Estimates, from a fitted model

Parameter used for BaGa2FeS5 — ML-estimated electron effective mass: 24 m_e